Properties predicted by machine learning (not first-principles results):

[an ML model of the study of a defect (r2SCAN+rVV10, against HSE06's band edges)] Cd3SeO2 in Cc, interstitial H (remark: further charges may be stable): E_f(defect) at E_F = (E_V + E_C)/2 for the most favorable chemical potentials = -0.21 eV
[ML-r2SCAN with HSE06 band edges] B4AsP3 in I-42m, tetragonal, As on the B site, optimal growth conditions for forming the defect (remark: further charges may be stable): formation energy ΔE_f with the Fermi level at the center of the bandgap = 3.02 eV
[ML-r2SCAN+rVV10 with HSE06 band edges] Ag2CdGeTeSe3 in Cm, F on Te's site, in the growth that favours it most (remark: further charges may be stable): formation energy ΔE_f with the Fermi level at the center of the bandgap = 1.12 eV
[ML-r2SCAN+rVV10 with HSE06 band edges] YScS3 in C2/m, monoclinic, Co substitutional on Sc, optimal growth conditions for forming the defect (remark: further charges may be stable): formation energy ΔE_f with the Fermi level at the center of the bandgap = 1.29 eV
[ML-r2SCAN with HSE06 band edges] SnP2S6 in P42/m, tetragonal, F substitutional on S, optimal growth conditions for forming the defect (remark: further charges may be stable): formation energy ΔE_f with the Fermi level at the center of the bandgap = 0.71 eV
[ML-r2SCAN+rVV10 with HSE06 band edges] Ba2MgBiSb in Cmc21, orthorhombic, Y substitutional on Mg, optimal growth conditions for forming the defect (remark: further charges may be stable): formation energy ΔE_f with the Fermi level at the center of the bandgap = 0.60 eV
[ML-r2SCAN with HSE06 band edges] Mg4Zn12Se15S in P3, trigonal, N substitutional on S, optimal growth conditions for forming the defect (remark: further charges may be stable): formation energy ΔE_f with the Fermi level at the center of the bandgap = 1.45 eV
[ML-r2SCAN+rVV10 with HSE06 band edges] BaTe3 in P-421m, F on Te's site, in the growth that favours it most (remark: further charges may be stable): formation energy ΔE_f with the Fermi level at the center of the bandgap = 1.47 eV
[ML-r2SCAN with HSE06 band edges] Sr3B2N4 in C2/c, monoclinic, Sr on the B site, optimal growth conditions for forming the defect (remark: further charges may be stable): formation energy ΔE_f with the Fermi level at the center of the bandgap = 3.11 eV
[ML-r2SCAN with HSE06 band edges] CaCuSF in P4/nmm, tetragonal, La substitutional on Ca, optimal growth conditions for forming the defect (remark: further charges may be stable): formation energy ΔE_f with the Fermi level at the center of the bandgap = 1.00 eV
[ML-r2SCAN+rVV10 with HSE06 band edges] B2SbAs in I-42d, tetragonal, Si substitutional on B, optimal growth conditions for forming the defect (remark: further charges may be stable): formation energy ΔE_f with the Fermi level at the center of the bandgap = 1.80 eV
[an ML model of the study of a defect (r2SCAN+rVV10, against HSE06's band edges)] Si2Se in Cmcm, orthorhombic, Ta in an interstitial position (remark: further charges may be stable): E_f(defect) at E_F = (E_V + E_C)/2 for the most favorable chemical potentials = 3.86 eV
[an ML model of the study of a defect (r2SCAN+rVV10, against HSE06's band edges)] ordered ZnTe0.5Se0.5 in P-4m2, tetragonal, Ag substitutional on Zn (remark: further charges may be stable): E_f(defect) at E_F = (E_V + E_C)/2 for the most favorable chemical potentials = 0.24 eV
[ML-r2SCAN with HSE06 band edges] CuInTiS4 in I-4, tetragonal, Nb substitutional on Ti, optimal growth conditions for forming the defect (remark: further charges may be stable): formation energy ΔE_f with the Fermi level at the center of the bandgap = 0.74 eV
[ML-r2SCAN with HSE06 band edges] Mg2TaN3 in I4, tetragonal, Al substitutional on Ta, optimal growth conditions for forming the defect (remark: further charges may be stable): formation energy ΔE_f with the Fermi level at the center of the bandgap = 2.11 eV
[an ML model of the study of a defect (r2SCAN, against HSE06's band edges)] Mg3Al2N4 in P63/mmc, F on N's site (remark: further charges may be stable): E_f(defect) at E_F = (E_V + E_C)/2 for the most favorable chemical potentials = 0.08 eV
[ML-r2SCAN+rVV10 with HSE06 band edges] Cd2GeSe4 in I-42m, P on Se's site, in the growth that favours it most (remark: further charges may be stable): formation energy ΔE_f with the Fermi level at the center of the bandgap = 1.29 eV
[ML-r2SCAN with HSE06 band edges] Ni3Ga2N4 in C2/c, monoclinic, Mg substitutional on Ga, optimal growth conditions for forming the defect (remark: further charges may be stable): formation energy ΔE_f with the Fermi level at the center of the bandgap = 0.86 eV
[ML-r2SCAN with HSE06 band edges] La3GaO6 in Cmc21, orthorhombic, Si substitutional on Ga, optimal growth conditions for forming the defect (remark: further charges may be stable): formation energy ΔE_f with the Fermi level at the center of the bandgap = -0.60 eV
[ML-r2SCAN+rVV10 with HSE06 band edges] Ag3TaTe4 in P-43m, F on Te's site, in the growth that favours it most (remark: further charges may be stable): formation energy ΔE_f with the Fermi level at the center of the bandgap = 2.45 eV
[ML-r2SCAN with HSE06 band edges] KBa2IO6 in R-3, Ba on K's site, in the growth that favours it most (remark: further charges may be stable): formation energy ΔE_f with the Fermi level at the center of the bandgap = 0.37 eV
[ML-r2SCAN with HSE06 band edges] K2Ti4O9 in P21/m, Zn on K's site, in the growth that favours it most (remark: further charges may be stable): formation energy ΔE_f with the Fermi level at the center of the bandgap = 0.37 eV
[ML-r2SCAN with HSE06 band edges] zinc indate in Fd-3m, cubic, F substitutional on O, optimal growth conditions for forming the defect (remark: further charges may be stable): formation energy ΔE_f with the Fermi level at the center of the bandgap = -1.33 eV
[ML-r2SCAN+rVV10 with HSE06 band edges] MgHgSeS in R3m, rhombohedral, Mg on the S site, optimal growth conditions for forming the defect (remark: further charges may be stable): formation energy ΔE_f with the Fermi level at the center of the bandgap = 2.25 eV
[ML-r2SCAN with HSE06 band edges] Ag3AsO4 in Pmn21, N on O's site, in the growth that favours it most (remark: further charges may be stable): formation energy ΔE_f with the Fermi level at the center of the bandgap = 3.95 eV
[an ML model of the study of a defect (r2SCAN, against HSE06's band edges)] aluminum nitride in P63mc, hexagonal, C substitutional on N (remark: further charges may be stable): E_f(defect) at E_F = (E_V + E_C)/2 for the most favorable chemical potentials = 1.36 eV
[ML-r2SCAN with HSE06 band edges] Mg3HoGaSe6 in R3m, rhombohedral, Ho on the Ga site, optimal growth conditions for forming the defect (remark: further charges may be stable): formation energy ΔE_f with the Fermi level at the center of the bandgap = 0.69 eV
[ML-r2SCAN+rVV10 with HSE06 band edges] BaMgSn2Se6 in P-62m, hexagonal, Sb substitutional on Mg, optimal growth conditions for forming the defect (remark: further charges may be stable): formation energy ΔE_f with the Fermi level at the center of the bandgap = 0.02 eV
[ML-r2SCAN with HSE06 band edges] RbPt2S3 in R-3m, rhombohedral, F substitutional on S, optimal growth conditions for forming the defect (remark: further charges may be stable): formation energy ΔE_f with the Fermi level at the center of the bandgap = 2.31 eV
[ML-r2SCAN with HSE06 band edges] Sc2O3 in Ia-3, interstitial C, in the growth that favours it most (remark: further charges may be stable): formation energy ΔE_f with the Fermi level at the center of the bandgap = 4.73 eV
[ML-r2SCAN with HSE06 band edges] Al2AsP in P-4m2, Mg on Al's site, in the growth that favours it most (remark: further charges may be stable): formation energy ΔE_f with the Fermi level at the center of the bandgap = 0.79 eV
[ML-r2SCAN with HSE06 band edges] LaBi3O6 in P21/m, monoclinic, interstitial La, optimal growth conditions for forming the defect (remark: further charges may be stable): formation energy ΔE_f with the Fermi level at the center of the bandgap = 3.02 eV